Surrogate-model predictions

estimated HSE06 hybrid DFT run on wurtzite AlN, complex formed by substitutional yttrium on the aluminum site and a vanadium interstitial finished: binding energy E_b (isolated defects minus complex) for E_F at midgap = 0.43 eV
surrogate HSE06 hybrid DFT run on 4H-SiC, zinc–carbon defect pair (Zn_C–C_i) finished: binding energy E_b (isolated defects minus complex) for (Zn_C–C_i)[-1] formed from Zn_C[-1] + C_i[0] = 2.19 eV
surrogate HSE06 hybrid DFT run on alpha-Al2O3, tellurium–cobalt defect pair (Te_O–Co_i) finished: binding energy E_b (isolated defects minus complex) for (Te_O–Co_i)[+2] formed from Te_O[0] + Co_i[+2] = 0.57 eV
ML-predicted HSE06 hybrid DFT run on ceria (CeO2) (Fm-3m, #225), magnesium–chlorine defect pair (Mg_Ce–Cl_i) finished: binding energy E_b (isolated defects minus complex) for neutral defects = 2.92 eV
ML-HSE06 hybrid DFT run on quartz-type GeO2, indium–indium defect pair (InGe–InGe) finished: binding energy E_b (isolated defects minus complex) for E_F at midgap = -0.93 eV
ML-HSE06 hybrid DFT run on monoclinic HfO2 (P2_1/c, #14), barium–sodium defect pair (Ba_Hf–Na_i) finished: binding energy E_b (isolated defects minus complex) for E_F at the CBM = 0.36 eV
estimated HSE06 hybrid DFT run on zinc-blende GaAs (F-43m), Cu on Ga's site next to La on Ga's site finished: binding energy E_b (isolated defects minus complex) for neutral defects = 0.25 eV
ML-predicted HSE06 hybrid DFT run on monoclinic ZrO2 (P21/c), In on Zr's site next to interstitial F finished: binding energy E_b (isolated defects minus complex) for neutral defects = 1.46 eV
ML-HSE06 hybrid DFT run on β-Si3N4, hafnium–strontium defect pair (HfSi–SrSi) finished: binding energy E_b (isolated defects minus complex) for (Hf_Si–Sr_Si)[0] formed from Hf_Si[0] + Sr_Si[0] = 0.68 eV
ML-HSE06 hybrid DFT run on diamond cubic Si, sodium–iron defect pair (Na_Si–Fe_i) finished: binding energy E_b (isolated defects minus complex) for (Na_Si–Fe_i)[+1] formed from Na_Si[0] + Fe_i[+1] = 1.13 eV
ML-HSE06 hybrid DFT run on α-SnO (P4/nmm, #129), phosphorus–phosphorus defect pair (PO–PSn) finished: binding energy E_b (isolated defects minus complex) for neutral defects = 1.65 eV
ML-HSE06 hybrid DFT run on 2H-WSe2, niobium–zinc defect pair (NbW–ZnW) finished: binding energy E_b (isolated defects minus complex) for (Nb_W–Zn_W)[-3] formed from Nb_W[-1] + Zn_W[-2] = -0.88 eV
ML-estimated HSE06 hybrid DFT run on zinc-blende Si0.5Ge0.5 (F-43m, #216), arsenic–potassium defect pair (AsGe–KGe), an ordered alloy finished: binding energy E_b (isolated defects minus complex) for (As_Ge–K_Ge)[+1] formed from As_Ge[+1] + K_Ge[0] = 0.5 eV
ML-estimated HSE06 hybrid DFT run on wurtzite GaN, iron–zirconium defect pair (FeGa–ZrGa) finished: binding energy E_b (isolated defects minus complex) for E_F at the VBM = 0.09 eV
ML-estimated HSE06 hybrid DFT run on alpha-quartz SiO2 (P3_221, #154), arsenic–arsenic defect pair (AsO–AsSi) finished: binding energy E_b (isolated defects minus complex) for E_F at the CBM = 0.32 eV
estimated HSE06 hybrid DFT run on 2H-MoS2 (P63/mmc), Ca on Mo's site next to a vacancy of Mo finished: binding energy E_b (isolated defects minus complex) for neutral defects = 2.41 eV